Crystal; Symmetry; System; Method; Remark; Result
BiCdCa2Sb; Cmc2_1, orthorhombic; V_Sb, under the most favorable growth conditions for the defect; ML-r2SCAN+rVV10 with HSE06 band edges; further charges may be stable; E_form (EF at midgap) 1.7 eV
Ta3N5(110) covered by Sn(100); -; -; ML-r2SCAN+rVV10; this method failed a lab check; interface separation energy 0.8 J m-2
PbI2Se4 homobilayer; -; -; ML-r2SCAN+rVV10; this method failed a lab check; separation energy per unit area 0.27 J m-2
Na2Si3O7; P21/c; -; ML-r2SCAN meta-GGA; -; formation energy -2.8 eV/atom
Bi(01-12)–monolayer PtS2 interface; -; -; ML-r2SCAN+rVV10 with HSE06 band edges; this method failed a lab check; ΦBn 0.6 eV
monolayer phosphorene on IrTe2; -; -; ML-r2SCAN+rVV10 with HSE06 band edges; this method failed a lab check; ΦBn 1.1 eV
Na9Al3Sb2As4; Ibam; (011) surface; ML-r2SCAN meta-GGA; -; E_surf 0.4 J m-2
ZrGa on amorphous ZrO2 with 7 O/nm² between them; -; -; ML-r2SCAN meta-GGA; "a learned potential made the glass; this method failed a lab check"; eWF 3.8 eV